Estimates, from a fitted model

For each compound: ML-estimated band gap [eV]; ML-estimated formation enthalpy [eV/at.]; ML-estimated bulk modulus K [GPa]; ML-estimated thermal conductivity [W/(cm K)]
GaSnAsSe is 0.74 -0.42 40 0.042
RbAs7 is 1.13 -0.14 18 0.014
RbHoCuO3 is 1.71 -2.33 90 0.025
NaIn(ClO3)4 is 6.14 -0.46 19 0.014
LaEuV2O8 is 3.01 -3.14 110 0.038
Rb4Tl9(SbS3)4 is 1.96 -0.58 17 0.0043
Cu0.02Ba0.98Te is 3.19 -1.99 33 0.032
Nb2ZnS6 is 1.16 -1.00 45 0.031